InGa3As4 (I-42m), As on In's site by ML-r2SCAN with HSE06 band edges (remark: further charges may be stable) => transition level above valence band (+1/0) 0.8 eV
CdAl2Te4 (Pnma, orthorhombic), tellurium on the cadmium site, at the chemical potential limit most favorable to the defect by ML-r2SCAN with HSE06 band edges (remark: further charges may be stable) => formation energy with Fermi level in mid gap 1.2 eV